titanium molybdenum silicide Ti2MoSi (P4/mmm) by ML-r2SCAN meta-GGA -> C66 94.4 GPa
europium lanthanum oxide EuLa4O7 (Pmn21) by ML-r2SCAN and HSE06 -> C66 38.7 GPa
Ag2CrTe4 (I-42m) by ML-r2SCAN+rVV10 -> C66 9.7 GPa
calcium gallium oxide CaGa4O7 (C2/c) by ML-r2SCAN meta-GGA -> C66 33.9 GPa
BaP2 (P21/c) by ML-r2SCAN+rVV10 -> C66 25.7 GPa
Sc-Zr-Pd compound ScZr2Pd3 (P4/mmm) by ML-r2SCAN meta-GGA -> C66 33.9 GPa
Y4Zn3NiAg3Ge3 (P-1) by ML-r2SCAN meta-GGA -> C66 49.5 GPa
potassium magnesium aluminum fluoride K2MgAlF7 (Pccm) by ML-r2SCAN meta-GGA -> C66 35.9 GPa
lanthanum palladium phosphide La2PdP (Cmcm) by ML-r2SCAN meta-GGA -> C66 24.1 GPa
Mn-Pd-In compound Mn2Pd3In6 (C2/m) by ML-r2SCAN meta-GGA -> C66 38.3 GPa
Cu3As2O8 (Pmc21) by ML-r2SCAN meta-GGA -> C66 42.5 GPa
PdCu5V2 (I4/mmm) by ML-r2SCAN meta-GGA -> C66 58.5 GPa
C7H9ClN4O4S (P-1) by ML-r2SCAN+rVV10 -> C66 6.6 GPa
TiPt2Zn (I4/mmm) by ML-r2SCAN meta-GGA -> C66 159.5 GPa
Sc2CuS4 (P21/m) by ML-r2SCAN meta-GGA -> C66 33.1 GPa
Na2Am2Sc4AgSe7 (P-4m2) by ML-r2SCAN meta-GGA -> C66 38.1 GPa
CaCu(CeO3)2 (P-1) by ML-r2SCAN meta-GGA -> C66 55.9 GPa
AgAsO3 (P212121) by ML-r2SCAN meta-GGA -> C66 18.4 GPa
ZnSeS3 (Pnma) by ML-r2SCAN meta-GGA -> C66 20.4 GPa
Al3Zn2Ga6Si3Bi3Au2 (Imm2) by ML-r2SCAN meta-GGA -> C66 31.0 GPa
Sr-Ni-Cu-Sn compound Sr2NiCuSn4 (Amm2) by ML-r2SCAN meta-GGA -> C66 33.8 GPa
La2Ir4GaMg3 (P-4m2) by ML-r2SCAN meta-GGA -> C66 34.4 GPa
Mg-Ag-Al compound MgAgAl2 (Pnma) by ML-r2SCAN meta-GGA -> C66 37.0 GPa
YCu2Al5 (Immm) by ML-r2SCAN meta-GGA -> C66 74.6 GPa
barium tetraborate (P21/m) by ML-r2SCAN+U -> C66 111.7 GPa
Mg2(VO4)F (Cc) by ML-r2SCAN meta-GGA -> C66 47.2 GPa
Ba2Cd(AlO3)2 (C2/m) by ML-r2SCAN meta-GGA -> C66 48.6 GPa
Ba-Ca-Zr compound Ba4CaZr (P4/mmm) by ML-r2SCAN meta-GGA -> C66 8.6 GPa
HfTi9Si3Ir3N (Cmcm) by ML-r2SCAN meta-GGA -> C66 93.2 GPa
Tb-Ru-Ga compound Tb2RuGa2 (C2/m) by ML-r2SCAN meta-GGA -> C66 43.0 GPa
Sr2WO5 (P21/c) by ML-r2SCAN meta-GGA -> C66 49.4 GPa
Sr-Os-Pt-Rh compound Sr4Os3Pt8Rh (C2/m) by ML-r2SCAN meta-GGA -> C66 56.1 GPa